## CuSiAsTe [R3m, no. 160], neutral V_Si, under silicon-rich conditions
ML-r²SCAN results
energy of formation: 0.85 eV

## SrPdGe6 [P4/mmm, no. 123]
ML-r²SCAN results
ΔEf: -0.24 eV per atom